Note: every value here is a machine-learned estimate of the named method's result; none was calculated or measured. Some random noise has been added.

The segregation energy (minimum dopant energy over interface sites minus its energy within the semiconductor) obtained with ML-r2SCAN for an extra B atom between lattice sites placed at the PdGe-on-Si(001) interface (remark: an idealized interface) is about -2.8 eV.
This section concerns one Ti atom in an interstitial position at the Sr (fcc)/Si(001) interface (remark: an idealized interface), whose segregation energy (best interface site versus semiconductor bulk, negative values favour pile-up) in ML-r2SCAN is -1.0 eV.
The entry for Te on a host lattice site in the interfacial region of Zr$_{3}$Si$_{2}$/Ge(110) (remark: an idealized interface) records the ML-r2SCAN dopant segregation energy (best interface site relative to the semiconductor interior, negative if the interface is preferred) as about -2.2 eV.
Checked the ML-r2SCAN segregation energy (final minus initial energy as the dopant leaves the semiconductor interior for the best interface site) for an extra Fe atom between lattice sites at the boundary between Si(001) and a film of ZrMo$_{2}$ (remark: an idealized interface) and got -2.2 eV.
In this work, the minimum segregation energy (interface minus semiconductor interior, at the most favourable site) for substitutional C at an interface site in the BaSi$_{6}$/Si(001) stack (remark: an idealized interface) at the ML-r2SCAN level is about 0.36 eV.
This section concerns a single Zn atom replacing Ge at the interface of Hf on Ge(001) (remark: an idealized interface), whose interfacial dopant segregation energy in ML-r2SCAN is -1.2 eV.
As for a single As atom replacing Si sitting between the Cu film and the Si(111) surface (remark: an idealized interface), the segregation energy (energy change on moving the dopant from inside the semiconductor to its most stable interface site) with ML-r2SCAN comes out at -0.7 eV.
